{"formula": "orthorhombic SrV₂O₆(100) with an orthorhombic InS(101) overlayer", "xc": "ML-r2SCAN+rVV10 with HSE06 band edges", "valence band offset of InS with respect to SrV₂O₆ [eV]": 3.5}
{"formula": "tetragonal BaTiO₃(110) with a monoclinic BiO₂(111) overlayer", "xc": "ML-r2SCAN+rVV10 with HSE06 band edges", "valence band offset of BiO₂ with respect to BaTiO₃ [eV]": -0.5}
{"formula": "rhombohedral Ba₃Nb₂O₈(01-12) with a tetragonal SnO(001) overlayer", "xc": "ML-r2SCAN+rVV10 with HSE06 band edges", "valence band offset of SnO with respect to Ba₃Nb₂O₈ [eV]": 3.2}
{"formula": "monoclinic Bi₂Se₃O₁₀(100) with a rhombohedral CuAlO₂(01-12) overlayer", "xc": "ML-r2SCAN+rVV10 with HSE06 band edges", "valence band offset of CuAlO₂ with respect to Bi₂Se₃O₁₀ [eV]": 2.8}
{"formula": "orthorhombic SrBi₂Ta₂O₉(100) with a cubic Xe(100) overlayer", "xc": "ML-r2SCAN+rVV10 with HSE06 band edges", "valence band offset of Xe with respect to SrBi₂Ta₂O₉ [eV]": 0.3}
{"formula": "cubic AlAs(110) with a cubic KF(100) overlayer", "xc": "ML-r2SCAN+rVV10 with HSE06 band edges", "valence band offset of KF with respect to AlAs [eV]": -4.0}
{"formula": "orthorhombic LaYO₃(100) with an orthorhombic BeO₂H₂(001) overlayer", "xc": "ML-r2SCAN+rVV10 with HSE06 band edges", "valence band offset of BeO₂H₂ with respect to LaYO₃ [eV]": -1.4}
{"formula": "P-43m Cu3NbSe4(100) on I-42d CuInS2(110)", "xc": "ML-r2SCAN+rVV10 with HSE06 band edges", "valence band offset of Cu₃NbSe₄ with respect to CuInS₂ [eV]": -0.1}